Properties predicted by machine learning for known or invented materials (not simulated directly)

1. orthorhombic AlGaN2(110) [wurtzite (10-10)] grown on tetragonal SnO2(100): ML-r2SCAN+rVV10 with HSE06 band edges valence offset (film less substrate) 1.41 eV
2. amorphous ZrTeS (atomic ratio Zr:Te:S = 19:20:61): ML-r2SCAN+rVV10 (remark: a learned potential made the glass) formation energy -0.64 eV/atom
3. Er5Si3/Si(001) metal-semiconductor junction, with Zn segregated at the interface: ML-r2SCAN with HSE06 band edges (remark: this method failed a lab check; 4f levels left out) electron barrier 0.21 eV
4. triclinic Mo2NaO8Tl3 (P1, #1): ML-r2SCAN meta-GGA bulk modulus 25.4 GPa
5. monoclinic CrNaP2S6 (P21/c, #14), F-for-S substitution: ML-HSE06 hybrid DFT (remark: further charges may be stable) transition level above valence band (+1/0) 1.56 eV
6. hexagonal Cr2AlC(0001)/trigonal SiO2(01-11): ML-r2SCAN+rVV10 with HSE06 band edges (remark: this method failed a lab check) electron barrier 2.78 eV
7. tetragonal Na2SnTe4Zn (I-4, #82), (001) facet: ML-r2SCAN+rVV10 surface energy 0.36 J/m²
8. orthorhombic Al2As2BeGa2S5Zn (Imm2, #44), interstitial Ga: ML-r2SCAN with HSE06 band edges (remark: further charges may be stable) transition level above valence band (0/-1) 2.26 eV
9. trigonal AlC6GaN10 (P-3m1, #164), (0001) facet, from the bulk band edges: ML-r2SCAN+rVV10 ionization potential 6.94 eV
10. Ni(111) coating on BaO(110): ML-r2SCAN+rVV10 with HSE06 band edges electron barrier 0.81 eV
11. rhombohedral Ba2N4SnTi (R-3m, #166): ML-r2SCAN+rVV10 shear modulus 52 GPa
12. Fm-3m NaCl(110) on Ia-3d Y3Al5O12(100): ML-r2SCAN+rVV10 with HSE06 band edges valence offset (film less substrate) -0.34 eV